Estimates, from a fitted model

For each compound: ML-estimated elastic constant C11 [gigapascals]; ML-estimated bulk modulus [GPa]; ML-estimated thermal conductivity [W/(m K)]
Mo₃As₇ = 260, 153, 7.9
rubidium silver bismuth chloride = 43, 26.8, 0.433
V₀.₈₈Ta₀.₁₂ = 240, 163, 21.9
Cs₂BiH₆Ag = 29, 15.5, 0.95
Nd₃Sb₅S₁₂ = 61, 42.6, 0.90
YbInPd₂ = 140, 108, 31.5
Al₀.₆₄Zn₀.₁₆Co₆.₃₂W₀.₈₈ = 280, 210, 18.3
K₂SeI₆ = 19, 14.0, 0.497
Li2Zn2Si2O7 = 130, 80, 3.49
F₂ = 6.3, 4.01, 2.33
Nb₁.₂Ni₁₁.₈ = 300, 207, 37.6
Te0.955Co0.045 = 43, 24.1, 1.17
Fe₅Ge₂ = 200, 139, 11.6
Eu(HS)₂ = 51, 25.0, 2.89
Se0.8Te0.2 = 24, 17.2, 1.23
YMn6Ge5N (space group P6/mmm) = 250, 132, 3.51
In₃BAs₄ = 100, 74, 5.4
Mn0.76Fe0.19O = 220, 144, 5.2
Zn₃BAs₃O₁₀ = 120, 64, 1.58
MgPb2 = 51, 36.5, 27.4
CaIF = 66, 24.4, 2.33
HoTe₂B₂ = 130, 49.5, 11.5
Cs₂V₄HgO₁₂ = 80, 45.1, 1.13
NbSi₂Ru₂ = 370, 224, 10.8